Rough figures, taken from calculations and perturbed at random.

With the approximate r2SCAN+rVV10 with HSE06 band edges functional, the VBO (CaWO4 − Sr2B2O5) for the tetragonal CaWO4 (001)/monoclinic Sr2B2O5 (001) heterointerface works out to -1.59 eV.
If approximate DFT-r2SCAN is used for the niobium–fluorine complex (Nb_Mo–F_S) in 2H-moly disulfide, the resulting ΔE relative to the closest pair (lowest found, q = 0, d = 4.61 Å) is about 0.6 eV.
For a system consisting of Ba on Hf's site next to interstitial H in monoclinic HfO2 (P21/c), the approximate DFT-HSE06 metastable (0/1−) defect level below the bottom of the conduction band is about 3.9 eV.
The approximate DFT-HSE06 data give the (0/2−) defect level above the top of the valence band for the hydrogen–nitrogen complex (H_i–N_O) in MgO (magnesium monoxide) as about 6.0 eV.
The value we adopt for the approximate r2SCAN+rVV10 unrelaxed work of adhesion of the Ag (110)/1L-WS2 contact is 0.8 J/m2.
For the work per unit area to separate the interface into two free surfaces for R32 Ni3Se2(10-11) on Cmcm ZrSi2(010), the approximate r2SCAN+rVV10 value is 2.44 J/m2.
Method: approximate PBE0; property: (0/1−) defect level above the top of the valence band; structure: Sc on Al's site next to Si on Al's site in wurtzite AlN (P63mc); value: about 6.05 eV.
Note on the Sb-on-Ge defect in atomic layer 3 (site 3, next to 2 Ge and 2 Si atoms) of the Si0.5Ge0.5/amorphous Ti0.50(Si,Ge)0.50 junction, sample 9: change in electron barrier height (ΔΦ_B,n) with approximate r2SCAN (VASP, relaxed, spin orbit: False) is about -0.4 eV.
